Task: estimate the ML-r2SCAN with HSE06 band edges result for a Mo2S3 contact on Si(111) (remark: this method failed a lab check).
Answer: electron barrier 0.4 eV

Task: estimate the ML model of the study of a defect (r2SCAN, against HSE06's band edges) result for zinc-site promethium in Zn2SiO4-IV (remark: further charges may be stable).
Answer: defect's formation energy in mid-gap, under the growth that favours it 0.4 eV

Task: estimate the ML-r2SCAN+rVV10 result for the neutral silver vacancy in SiAg2GeTe2AsP (P4mm, no. 99) (silver chemical potential at its upper limit).
Answer: defect formation energy 0.1 eV

Task: estimate the ML-r2SCAN+rVV10 with HSE06 band edges result for R-3m SmSI(0001) on Fd-3m Si(110), fit 2 (remark: 4f levels left out).
Answer: valence offset (film less substrate) -1.4 eV

Task: estimate the ML-r2SCAN and r2SCAN+rVV10 result for ZrW2O8 (P-3m1, no. 164).
Answer: electronic permittivity 3.6

Q: What does ML-r2SCAN give for the (10-10) face of Cu3Zn2 (P-3m1, no. 164)?
A: The work function is 4.4 eV.

Task: estimate the ML-r2SCAN+rVV10 result for CsRbAuTl2Mg4 (P4/nmm).
Answer: shear modulus 11 GPa

Task: estimate the ML-r2SCAN+rVV10 result for an orthorhombic Bi2O2S(110)/cubic TiPtGe(110) stack (remark: this method failed a lab check).
Answer: work of separation 1.9 J/m²